# Neural-network predictions for materials that may not exist

ML-r²SCAN run on Y-Pd-Ag compound Y2Pd9Ag in P4/mmm, #123 finished: formation energy = -0.59 eV/atom
ML-r²SCAN run on V4Cu3Sb8Au3 in R-3m finished: formation energy = -0.09 eV/atom
ML-r2SCAN+rVV10 run on SnTeS in C2/m finished: formation energy = -0.29 eV/atom
ML-r²SCAN run on palladium gallium oxide PdGa2O5 in R-3m, #166 finished: formation energy = -1.36 eV/atom